Values estimated by a neural network for possibly hypothetical materials.

* trigonal Pd3YSb2P2 (space group P3m1, trigonal): ML-r2SCAN mean interband ε2 from 800 to 2500 nm 35.2
* cubic ScTe (space group Fm-3m, cubic): ML-r2SCAN permittivity at 633 nm (ε2) 2.8
* orthorhombic SrRhW4 (space group Cmcm, orthorhombic): ML-r2SCAN reflectance (450 nm) 53.0 %
* triclinic La4Gd2Cr3Te3O21 (space group P-1, triclinic): ML-r2SCAN+U distance to the next conduction band of its spin 0.13 eV